formula, space group, system, method, result
Ga6Yb, No. 125, (111) surface, ML-RPBE, adsorption energy of H by RPBE -0.04 eV
AuIrBa2N, No. 6, -, ML-r2SCAN+rVV10, shear modulus 27.4 GPa